{"compound": "MoB on InGaAs2(001)", "method": "ML-r2SCAN with HSE06 band edges", "remark": "this method failed a lab check", "electron barrier height [eV]": 0.0}